Machine-learning estimates, not calculations

[ML-estimated r²SCAN] zinc-blende ZnSe [#216], interstitial Te (Te(i)) diffusion, charge state -2: migration barrier = 1.01 eV
[ML-estimated r²SCAN] fcc nickel [#225], diffusion of the Sb(Ni)-V(Ni) complex: migration barrier = 1.31 eV
[surrogate r²SCAN] zinc-blende aluminum arsenide [#216], interstitial C (C(i)) diffusion, charge state +2: migration barrier = 0.9 eV
[surrogate r²SCAN] diamond-cubic germanium [#227], diffusion of the Ga(Ge)-V(Ge) complex, charge state +1: migration barrier = 1.24 eV
[ML-predicted HSE] zinc-blende gallium phosphide [#216], interstitial Ca (Ca(i)) diffusion, charge state +2: migration barrier = 1.46 eV
[ML-estimated r²SCAN] tetragonal STO [#140], interstitial Te (Te(i)) diffusion, charge state -2: migration barrier = 1.42 eV
[ML-r²SCAN] monoclinic hafnia [#14], interstitial Ru (Ru(i)) diffusion, charge state +1: migration barrier = 3.08 eV
[estimated r²SCAN] tetragonal zirconium dioxide [#137], interstitial Se (Se(i)) diffusion, charge state +4: migration barrier = 2.14 eV
[surrogate r²SCAN] GeO2 [P3121], C migration by the interstitial mechanism, α-quartz, charge 0: migration barrier = 2.25 eV
[surrogate HSE] 4H-silicon carbide [#186], interstitial In (In(i)) diffusion, charge state 0: migration barrier = 1.97 eV
[surrogate r²SCAN] diamond-cubic carbon [#227], diffusion of the Co(C)-V(C) complex, charge state 0: migration barrier = 6.56 eV
[ML-predicted r²SCAN] tetragonal tin monoxide [#129], interstitial Cr (Cr(i)) diffusion, charge state +3: migration barrier = 1.02 eV